Approximate values: calculated results with some random noise added.

For a substitutional Sb impurity (Ge or Si site) at the Si0.5Ge0.5-on-Si(110) interface (areal density 1.19 × 10¹⁴ cm⁻²) (remark: the alloy is an ordered stand-in), we find the approximate hybrid DFT (HSE06) bulk-to-interface segregation energy ΔE_seg (Si0.5Ge0.5 bulk reference) to be -0.03 eV.
The approximate r²SCAN+rVV10 with HSE06 band edges data give the n-SBH for a cubic Ni(100) contact on cubic NaCl(100) (remark: this method failed a lab check: a barrier's change between two metals on one substrate) as about 2.34 eV.
Our approximate hybrid DFT (HSE06) estimate of the metastable transition level ε(+1/0) measured from the VBM for the Si_Sc–F_O pair in C-type Sc2O3 is 4.4 eV.
The approximate HSE06 + spin-orbit coupling prediction for the valence band discontinuity ΔE_v (positive if higher in AlAs) of the AlAs–InP heterointerface on a (001) In0.8125Al0.1875P substrate is about -0.04 eV.
Result for diffusion of La-site Al via La vacancies in trigonal La2O3 (P-3m1, hexagonal, q = -3) (remark: The lowest form's or the saddle's largest moves, in the smaller cell and then in HSE06, add up to over 0.8 Å, so HSE06's value is less sure), approximate DFT (r2SCAN) level, migration energy barrier E_m parallel to the (0 0 1) plane: about 1.34 eV.
In the approximate dielectric-dependent hybrid + spin-orbit coupling description of the KSbO3–KTa0.5Sb0.5O3 heterointerface on a (001) SrTiO3 substrate, the valence band discontinuity ΔE_v (positive if higher in KSbO3) is 0.21 eV.
In the approximate hybrid DFT (HSE06) description of the V_Zn–Cl_Te pair in zinc blende ZnTe, the transition level ε(+1/0) measured from the VBM is about -0.11 eV.
System: a film of YAu on ZnO(0001) (remark: this method failed its lab check); functional: approximate r²SCAN with HSE06 band edges; p-SBH: about 3.67 eV.
The approximate HSE06 + spin-orbit coupling number for the valence band discontinuity ΔE_v (positive if higher in AlAs) of the AlAs–AlAs0.625Sb0.375 heterointerface on a (001) AlAs0.625Sb0.375 substrate is about -0.4 eV.
The approximate DFT (r2SCAN) prediction for the impurity energy at the interface relative to the Si interior of Ge on (111) Si with Sn substitution for either Ge or Si at the interface (areal density 1.95 × 10¹⁴ cm⁻²) is about 0.0 eV.
In the approximate hybrid DFT (HSE06) description of the Sr_Zr–Ge_Zr pair in monoclinic ZrO2 (remark: the host may rearrange around Ge_Zr–Sr_Zr(0); the host may rearrange around Sr_Zr(0)), the E_b for neutral defects (energy released on pairing) is about 1.3 eV.
At the approximate r²SCAN+rVV10 with HSE06 band edges level, the valence band discontinuity ΔE_v (positive if higher in SnSe2) for 1L-GaSe/1L-SnSe2 (remark: this method failed a lab check: barrier for holes) is -0.23 eV.
We consider the V_Si–P_Si pair in beta-Si3N4 (remark: P_Si–v_Si(-5) may not be converged; P_Si–v_Si can rearrange into a lower defect; some electrons of P_Si(-3) may be the host's own; v_Si(-4) may not be converged; v_Si can rearrange into a lower defect), for which the approximate hybrid DFT (HSE06) E_b for Fermi energy at the conduction band edge (energy released on pairing) is -2.42 eV.
For a system consisting of 1L-Bi2Se3/1L-antimonene (remark: unreliable, as it has next to no gap), the approximate r²SCAN+rVV10 with HSE06 band edges conduction band discontinuity ΔE_c (positive if higher in Bi2Se3) is -1.70 eV.
